Machine-learning estimates, not calculations

SiC [P63mc], Sc migration by the vacancy mechanism, 4H, on C's site, paired with a vacancy of C, charge +1 / ML-estimated HSE06 / migration barrier: 5.31 eV